Output of a DFT surrogate for real and hypothetical materials (not calculations):

- V3Pt/GaSb (110) Schottky junction: ML-r2SCAN areal energy density of the interface 0.9 J/m²
- tetragonal SrCu2O2 (100) with a rhombohedral Pt3Te4 (0001) overlayer: ML-r²SCAN+rVV10 (remark: this method failed a lab check) work of interfacial separation 0.7 J/m²
- CoAl on Si(111): ML-r²SCAN with HSE06 band edges (remark: this method failed a lab check) n-SBH 0.5 eV
- Rb2Ba5Ti2Te7O3 (space group I4/mmm), Ba migration by the vacancy mechanism, charge: 2, path: the easiest: ML-HSE06 on a learned potential's paths diffusion barrier 1.1 eV
- Ca7RuS7 (space group I-43m): ML-r2SCAN estimated band gap Eg 1.1 eV
- Co(0001) on ZnWO4(010) (wolframite structure): ML-r²SCAN+rVV10 with HSE06 band edges n-SBH 0.6 eV
- orthorhombic Mg4S3Te (space group No. 25): ML-HSE06+D3 formation enthalpy -1.4 eV atom⁻¹
- Si–a-Al0.9Hf0.1O1.55 interface: ML-r²SCAN with hybrid band edges (remark: a learned potential made the glass; this method failed a lab check) conduction band offset (CBO, Al0.9Hf0.1O1.55 relative to Si) 1.6 eV
- cubic AgCuZn4 (space group No. 216), neutral Ag vacancy, Ag-rich regime: ML-r2SCAN ΔEf 0.5 eV
- cubic Cu3Li3S8TaTiTl (space group No. 215): ML-r²SCAN+rVV10 estimated band gap Eg 2.1 eV
- orthorhombic CdMgSb2(011) (space group No. 19), from the bulk band edges: ML-HSE06 E_vac − E_VBM 4.8 eV
- rhombohedral CrRbTe2 (space group No. 166): ML-r2SCAN effective mass (holes) 0.8 m_e
- BaGe2 (space group I41/amd), (107) surface: ML-r2SCAN work function Φ 3.1 eV
- Ga3Zr in contact with a-Al2O3: ML-r2SCAN (remark: a learned potential made the glass) unrelaxed work of separation 0.8 J/m²
- hexagonal CdTe (cadmium telluride) (space group No. 186), interstitial Cd (Cd_{i}) diffusion, ion charge: 2, path: the easiest: ML-r²SCAN+rVV10 on a learned potential's paths diffusion barrier 0.4 eV
- YIr2/SiGe (110) Schottky junction: ML-r²SCAN with HSE06 band edges (remark: this method failed a lab check) n-SBH 0.7 eV